Surrogate-model predictions

| Crystal | Method | Remark | W_sep [J m⁻²] |
|---|---|---|---|
| tetragonal Ba2PbO4 (110)/cubic BeS (111)A interface | ML-predicted r2SCAN+rVV10 | - | 1.35 |
| Pt (001)/Hf-terminated SrHfO3 (101) | ML-predicted r2SCAN+rVV10 | this method failed a lab check: a work of adhesion's change between two substrates | 1.75 |
| Co (0001)/TiO2-terminated BaTiO3 (001) | ML-predicted r2SCAN+rVV10 | this method failed a lab check: a work of adhesion's change between two substrates | 1.76 |
| tetragonal Hf2Si (101)/orthorhombic BaI2 (100) interface | ML-predicted r2SCAN+rVV10 | this method failed a lab check: work of separation | 0.8 |
| tetragonal Sn (100)/WC-type ZrTe (11-20) interface | ML-predicted r2SCAN+rVV10 | - | 1.25 |
| F-43m NiMnSb(100) on I4/mmm NbGa3(001) | ML-predicted r2SCAN+rVV10 | - | 2.9 |
| orthorhombic YGe3 (010)/tetragonal Ca4As2O (001) interface | ML-predicted r2SCAN+rVV10 | this method failed a lab check: work of separation | 0.94 |
| B2 ErMg (111)/cubic MgAu (110) interface | ML-predicted r2SCAN+rVV10 | - | 2.16 |
| bcc Cs (110)/B2 TbMg (100) interface | ML-predicted r2SCAN+rVV10 | - | 0.56 |
| tetragonal CaHI (001)/orthorhombic AgCuS (010) interface | ML-predicted r2SCAN+rVV10 | - | 0.29 |
| Pm-3m PdCu3(111) on I4/mmm Ca4As2O(001) | ML-predicted r2SCAN+rVV10 | this method failed a lab check: work of separation | 1.55 |
| hexagonal Hf5Si3 (10-10)/tetragonal CuGaSe2 (110) interface | ML-predicted r2SCAN+rVV10 | this method failed a lab check: work of separation | 2.59 |